Estimated by a model fitted to DFT

Task: estimate the ML-predicted r²SCAN+rVV10 result for BeSiN2(100)/SiS2(100).
Answer: work of separation per unit area 0.38 J m⁻²

Q: What does ML-predicted r²SCAN+rVV10 give for Pt2Si3(10-10)/Ba3TiS5(001) (remark: this method failed a lab check: work of separation)?
A: The work of separation per unit area is 1.06 J m⁻².

Task: estimate the ML-predicted r²SCAN+rVV10 result for the TiO2-terminated BaTiO3(001)–Os(0001) interface (remark: this method failed a lab check: a work of adhesion's change between two substrates).
Answer: interface separation energy 2.12 J m⁻²

Q: What does ML-predicted r²SCAN+rVV10 give for AlAs(110)/SiC2N4(100)?
A: The work of separation per unit area is 0.8 J m⁻².

Q: What does ML-predicted r²SCAN+rVV10 give for CuBS2(101)/MgSb2O6(001)?
A: The work of separation per unit area is 1.18 J m⁻².

Task: estimate the ML-predicted r²SCAN+rVV10 result for Pm-3m VRh3(100) on Pm-3m KMnF3(100) (remark: this method failed a lab check: work of separation).
Answer: work of separation per unit area 1.72 J m⁻²

Q: What does ML-predicted r²SCAN+rVV10 give for R-3m NaLuS2(0001) on P-3m1 ZrS2(0001)?
A: The work of separation per unit area is 0.57 J m⁻².

Task: estimate the ML-predicted r²SCAN+rVV10 result for the LiNbO3(11−20)–Al3Sc(111) interface (remark: this method failed a lab check: a work of adhesion's change between two substrates).
Answer: interface separation energy 1.53 J m⁻²

Q: What does ML-predicted r²SCAN+rVV10 give for AuSn(10-10)/LaCd(100)?
A: The work of separation per unit area is 2.4 J m⁻².

Q: What does ML-predicted r²SCAN+rVV10 give for P63/mmc BN(0001) on P63/mmc TlInS2(0001)?
A: The work of separation per unit area is 0.23 J m⁻².

Task: estimate the ML-predicted r²SCAN+rVV10 result for Cmc21 K2S3(100) on Pm-3m CsAu(110).
Answer: work of separation per unit area 0.4 J m⁻²

Q: What does ML-predicted r²SCAN+rVV10 give for YMg(110)/Y6WO12(10-11) (remark: this method failed a lab check: work of separation)?
A: The work of separation per unit area is 2.11 J m⁻².

Q: What does ML-predicted r²SCAN+rVV10 give for Sr(0001)/LiPb(11-20)?
A: The work of separation per unit area is 1.18 J m⁻².

Q: What does ML-predicted r²SCAN+rVV10 give for Cu(110)/BaSnF6(11-20) (remark: this method failed a lab check: work of separation)?
A: The work of separation per unit area is 0.47 J m⁻².

Task: estimate the ML-predicted r²SCAN+rVV10 result for Fm-3m YH2(110) on P4/mmm MnPt(110).
Answer: work of separation per unit area 2.38 J m⁻²

Task: estimate the ML-predicted r²SCAN+rVV10 result for V8N(110)/TiAlN2(110) [rock salt (100)].
Answer: work of separation per unit area 3.88 J m⁻²